Estimates, from a fitted model

For each compound: ML-estimated enthalpy of formation ΔH_f [eV/atom]; ML-estimated polycrystalline bulk modulus [gigapascals]
Tm2Sn2S7 -1.3, 65
PbZr4 -0.33, 100
La5Yb3 -0.06, 22
Na3Mn3AlP4 -0.66, 44
NaHCl2 -1.4, 15
Ag2O2Zn -0.75, 100
CSNO 0.08, 9
Rb3Li6Pt2VO8 -1.8, 53
Li6WO6 -2.3, 90
monoclinic I6O6 (P21/c, No. 14) -0.21, 14
Ag3InF6 -1.8, 57
rubidium phosphate (Rb3PO4) -2.5, 37
silver arsenide (Ag3As) 0.03, 90
hexagonal Sc5Ge3 (P63/mcm, No. 193) -1.0, 90
Bi3Fe5O12 -1.5, 90
Ba4Zr3O10 -3.6, 140